Machine-learning estimates, not calculations

ML-estimated r2SCAN+rVV10 predicts that Rh (001) on a Mo2N (001) substrate (remark: this method has passed no lab check, and failed one on pairs that react) has a reversible work per unit area to separate the interface into two free surfaces of 4.34 J/m2.

ML-estimated r2SCAN+rVV10 gives AuI (001) [P42/ncm] with a ZnV2O6 (10-1) [C2/m] overlayer a work per unit area to separate the interface into two free surfaces of 0.22 J/m2.

ML-estimated r2SCAN+rVV10 predicts that Ag2GeO3 (001) [P212121] with an In (110) [I4/mmm] overlayer (remark: this method failed a lab check: work of separation) has a work per unit area to separate the interface into two free surfaces of 1.86 J/m2.

ML-estimated r2SCAN+rVV10 predicts that Ba3P14 (010) [P21/c] with a MnF2 (100) [P42/mnm] overlayer has a work per unit area to separate the interface into two free surfaces of 0.47 J/m2.

ML-estimated r2SCAN+rVV10 predicts that Nb5N6 (10-10) [P63/mcm] with a LaTe (100) [Fm-3m] overlayer has a work per unit area to separate the interface into two free surfaces of 2.27 J/m2.

ML-estimated r2SCAN+rVV10 predicts that CdAs2O6 (10-10) [P-31m] with a Ca4Sb2O (001) [I4/mmm] overlayer has a work per unit area to separate the interface into two free surfaces of 1.43 J/m2.

ML-estimated r2SCAN+rVV10 gives Ta (110) on a Ta2Si (112) substrate (remark: this method has passed no lab check, and failed one on pairs that react) a reversible work per unit area to separate the interface into two free surfaces of 4.68 J/m2.

ML-estimated r2SCAN+rVV10 gives Mo (110) on a BeAl2O4 (101) substrate (remark: this method failed a lab check: a work of adhesion's change between two substrates) a reversible work per unit area to separate the interface into two free surfaces of 2.04 J/m2.

ML-estimated r2SCAN+rVV10 gives BAs (110) [F-43m] with a Ti2C (110) [Fd-3m] overlayer (remark: this method failed a lab check: work of separation) a work per unit area to separate the interface into two free surfaces of 3.16 J/m2.

ML-estimated r2SCAN+rVV10 gives Cmcm Pd3S(001) on Pm-3m K3AuO(110) (remark: this method failed a lab check: work of separation) a work per unit area to separate the interface into two free surfaces of 1.49 J/m2.

ML-estimated r2SCAN+rVV10 predicts that Ta2B (101) [I4/mcm] with a CuAl2 (101) [I4/mcm] overlayer has a work per unit area to separate the interface into two free surfaces of 4.63 J/m2.

ML-estimated r2SCAN+rVV10 predicts that Nb3Sn (110) [Pm-3n] with a LaPt2 (110) [Fd-3m] overlayer has a work per unit area to separate the interface into two free surfaces of 3.67 J/m2.